Q: What does ML-r²SCAN shifted to the HSE06 gap + spin-orbit coupling give for BiSrLi (space group P6_3/mmc)?
A: The refractive index perpendicular to the c axis at 589 nm is 4.1.